A fitted model's guesses for known or invented materials (not simulated directly).

With ML-HSE06, we obtain for selenium-site arsenic in stannite Ag₂ZnGeSe₄ (remark: further charges may be stable) an ε(0/-) − Ev of 0.72 eV.